Approximate values from a learned model.

crystal & space group & theory & result \\
\hline
Hf$_{2}$N$_{2}$S (01-11)/Cu$_{3}$TaS$_{4}$ (100) junction, fit 2 & - & ML-r2SCAN+rVV10 with HSE06 band edges & VBO (Hf$_{2}$N$_{2}$S − Cu$_{3}$TaS$_{4}$) 0.62 eV \\
SrMg14FeO16 & Pmmm & ML-DFT-HSE06 & optical permittivity ε$_{opt}$ 3.17 \\